Neural-network predictions (not simulated directly)

Task: estimate the ML-r²SCAN+rVV10 result for bilayer Al2Hf2O5(OH)4 (group 1) (remark: this method failed a lab check).
Answer: work of separation W_sep 0.659 J/m2

Q: What does ML-r²SCAN+rVV10 give for bilayer Ca2CuO2Br2 (remark: this method failed a lab check)?
A: The work of separation W_sep is 0.274 J/m2.

Task: estimate the ML-r²SCAN+rVV10 result for bilayer InOCl (remark: this method failed a lab check).
Answer: work of separation W_sep 0.211 J/m2

Q: What does ML-r²SCAN+rVV10 give for bilayer TiP (remark: this method failed a lab check)?
A: The work of separation W_sep is 0.421 J/m2.

Q: What does ML-r²SCAN+rVV10 give for bilayer ReSeS (remark: this method failed a lab check)?
A: The work of separation W_sep is 0.333 J/m2.

Q: What does ML-r²SCAN+rVV10 give for bilayer SbS2 (remark: this method failed a lab check)?
A: The work of separation W_sep is 0.318 J/m2.

Task: estimate the ML-r²SCAN+rVV10 result for bilayer TaAlS3 (remark: this method failed a lab check).
Answer: work of separation W_sep 0.294 J/m2

Q: What does ML-r²SCAN+rVV10 give for bilayer Bi2O3 (remark: this method failed a lab check)?
A: The work of separation W_sep is 0.414 J/m2.

Task: estimate the ML-r²SCAN+rVV10 result for bilayer TaFe2Te3 (remark: this method failed a lab check).
Answer: work of separation W_sep 0.340 J/m2

Task: estimate the ML-r²SCAN+rVV10 result for bilayer Ti2SbTe2 (remark: this method failed a lab check).
Answer: work of separation W_sep 0.382 J/m2

Q: What does ML-r²SCAN+rVV10 give for bilayer HfTe3 (remark: this method failed a lab check)?
A: The work of separation W_sep is 0.381 J/m2.

Task: estimate the ML-r²SCAN+rVV10 result for bilayer Na2Zr(OH)6 (remark: this method failed a lab check).
Answer: work of separation W_sep 0.453 J/m2

Q: What does ML-r²SCAN+rVV10 give for bilayer Ta3RuTe8 (remark: this method failed a lab check)?
A: The work of separation W_sep is 0.361 J/m2.

Q: What does ML-r²SCAN+rVV10 give for bilayer HfO2 (remark: this method failed a lab check)?
A: The work of separation W_sep is 0.425 J/m2.

Task: estimate the ML-r²SCAN+rVV10 result for bilayer CuCTeO3F3 (remark: this method failed a lab check).
Answer: work of separation W_sep 0.274 J/m2

Task: estimate the ML-r²SCAN+rVV10 result for bilayer TaRuTe4 (remark: this method failed a lab check).
Answer: work of separation W_sep 0.365 J/m2

Q: What does ML-r²SCAN+rVV10 give for bilayer WO3 (remark: this method failed a lab check)?
A: The work of separation W_sep is 0.423 J/m2.

Task: estimate the ML-r²SCAN+rVV10 result for bilayer MoAg2S4 (remark: this method failed a lab check).
Answer: work of separation W_sep 0.247 J/m2

Q: What does ML-r²SCAN+rVV10 give for bilayer Ta3GeTe6 (remark: this method failed a lab check)?
A: The work of separation W_sep is 0.364 J/m2.

Q: What does ML-r²SCAN+rVV10 give for bilayer SrI2 (remark: this method failed a lab check)?
A: The work of separation W_sep is 0.180 J/m2.

Q: What does ML-r²SCAN+rVV10 give for bilayer TiGeTe (remark: this method failed a lab check)?
A: The work of separation W_sep is 0.462 J/m2.

Q: What does ML-r²SCAN+rVV10 give for bilayer MgGa2Te4 (remark: this method failed a lab check)?
A: The work of separation W_sep is 0.243 J/m2.

Task: estimate the ML-r²SCAN+rVV10 result for bilayer NiTeI2 (remark: this method failed a lab check).
Answer: work of separation W_sep 0.269 J/m2

Task: estimate the ML-r²SCAN+rVV10 result for bilayer V2NiSe4 (remark: this method failed a lab check).
Answer: work of separation W_sep 0.375 J/m2